Rough figures, taken from calculations and perturbed at random

alpha-Al2O3, Ge–Ge complex (Ge(Al)–Ge(Al))
functional: approximate hybrid DFT (HSE06)
remark: some electrons of Ge_Al–Ge_Al(-4) may be the host's own; some electrons of Ge_Al(-3) may be the host's own
Eb (n-type limit, EF = Ec, > 0 is attractive): -1.07 eV

m-HfO2, Ca–H complex (Ca(Hf)–H(i))
functional: approximate hybrid DFT (HSE06)
remark: the host may rearrange around Ca_Hf–H_i(+2); the host may rearrange around Ca_Hf(0)
Eb ((Ca(Hf)-H(i))[2+] formed from Ca(Hf)[0] + H(i)[+] + h⁺, > 0 is attractive): 0.62 eV

hexagonal GaN, B–vacancy complex (B(Ga)–Vac(N))
functional: approximate hybrid DFT (HSE06)
(3+/+) defect level above the top of the valence band: 0.76 eV

bixbyite In2O3 [Ia-3], Mo on In's site next to interstitial H
functional: approximate hybrid DFT (HSE06)
Eb ((Mo(In)-H(i))[2+] formed from Mo(In)[+] + H(i)[+], > 0 is attractive): -0.2 eV